Estimates, from a fitted model

# ML-estimated bandgap [eV]
LiNaNbO₅Pr (P4/nmm) 4.33
Rb₀.₄Ag₁.₆B₈O₁₃ 3.91
CeTbS3 1.30
Cd₀.₀₅Ga₀.₉₅Sb₀.₉Te₀.₁ 0.75
BaBiInS₄ 1.84
Fe₀.₀₅Ba₀.₂TiS₂ 0.27
ClO₄P₂ (Fd3̄m) 6.33
Cl₂GdO₃RbZn₂ 4.99